Surrogate-model predictions

HfO2 [Pca21], P at a site normally held by O as a nearest neighbour of an interstitial H atom | estimated HSE06 | binding energy (positive if they attract) (P_O(+3) + H_i(+1) → P_O–H_i(+4)): -0.02 eV
rhombohedral LaAlO3, Ag_La substitutional defect immediately neighbouring one Zn atom in place of a host La atom | surrogate HSE06 (remark: shallow levels aren't counted) | E(+1/0) − E_VBM: 0.44 eV
diamond cubic Si [Fd-3m], extra Be atom between lattice sites and a vacancy left by a missing Si atom side by side | ML-predicted HSE06 | energy lowering upon pairing, v_Si(0) + Be_i(+1) → v_Si–Be_i(+1): 2.18 eV
rutile TiO2 [P42/mnm], substitutional Br on the O site and interstitial C side by side | estimated HSE06 | binding energy (positive if they attract) (Br_O(+3) + C_i(+4) → Br_O–C_i(+7)): -0.56 eV
baddeleyite (ZrO2), Cd on Zr's site next to Mn on Zr's site | ML-predicted HSE06 (remark: shallow levels aren't counted) | -1/-2 charge-state transition energy above the VBM: 1.62 eV
germanium, Ge_i defect and an interstitial F atom side by side | estimated HSE06 | binding energy (positive if they attract) (F_i(-1) + Ge_i(0) → F_i–Ge_i(-1)): 0.52 eV
rutile GeO2, Be replacing a Ge atom next to a missing Ge atom | ML-HSE06 | binding energy associated with Be_Ge(-2) + v_Ge(-1) → Be_Ge–v_Ge(-3): 0.3 eV
hafnon, HfSiO4, substitutional Sc on the Si sublattice paired with Si in place of one Hf atom | ML-HSE06 (remark: shallow levels aren't counted) | +2/+1 ionization level above the VBM: 0.33 eV
β-Ga2O3 [C2/m], As at an O site paired with Ti substituting for Ga | estimated HSE06 | binding energy evaluated at the host's own trapped hole's level: -1.35 eV
bixbyite In2O3 [Ia-3], complex of Mn substituting for In and Sn in place of one In atom | ML-HSE06 | neutral complex dissociation energy: 0.02 eV
zinc-blende AlAs, first-neighbour pair formed by N occupying one As site and the La_Al substitutional defect | estimated HSE06 | charge-conserving binding energy for La_Al(0) + N_As(0) → La_Al–N_As(0): 0.75 eV
cubic GaAs, Ba on Ga's site next to interstitial Li | estimated HSE06 | neutral complex dissociation energy: 1.57 eV
wurtzite GaN, Cd_Ga substitutional defect adjacent to Sr substituting for Ga | ML-predicted HSE06 (remark: shallow levels aren't counted) | ε(-1/-2) referenced to the valence band edge: 1.39 eV
α-Al2O3 [R-3c], nearest-neighbor pair of interstitial H and a Cl interstitial | surrogate HSE06 | pair binding energy (Cl_i(0) + H_i(+1) → Cl_i–H_i(+1)): 0.66 eV
bulk 2H-WSe2, S interstitial carrying total charge +2 | ML-HSE06 | migration barrier: 1.22 eV
SiC [P63mc], Sr migration by the vacancy mechanism, 4H, on Si's site, paired with a vacancy of Si, charge +2 | estimated r2SCAN | diffusion barrier: 4.9 eV
β-Si3N4, Be_Si-Cr_i complex | ML-predicted HSE06 | charge-conserving binding energy for Be_Si(-1) + Cr_i(+1) → Be_Si–Cr_i(0): 3.6 eV
rutile SnO2, Ca-on-Sn substitution paired with interstitial Li at nearest-neighbour distance | ML-HSE06 | stabilization energy of the pair in Ca_Sn(0) + Li_i(+1) → Ca_Sn–Li_i(+1): 0.54 eV
wurtzite AlN, As_Al-Hf_Al pair | ML-predicted HSE06 (remark: shallow levels aren't counted) | E(+1/-1) − E_VBM: 4.31 eV
bulk 2H-WS2, V_S-Be_i pair | ML-HSE06 | binding energy for E_F pinned at the conduction band's bottom: 1.78 eV
cubic diamond (C), Cl atom at an interstitial site beside Ga in place of one C atom | estimated HSE06 (remark: shallow levels aren't counted) | thermodynamic +1/0 level above the valence band: 0.53 eV
InGaAs2, interstitial Cd atom [0], ordered zinc-blende | ML-predicted r2SCAN | activation energy for migration: 0.55 eV
ZnTe [F-43m], Ta substituting Zn and migrating via a Zn vacancy carrying total charge -2, zinc-blende | ML-predicted r2SCAN | migration barrier: 1.54 eV
alpha-quartz SiO2 [P3221], F_i-K_i pair | ML-predicted HSE06 | fixed-charge binding energy for F_i(-1) + K_i(-1) → F_i–K_i(-2): -0.13 eV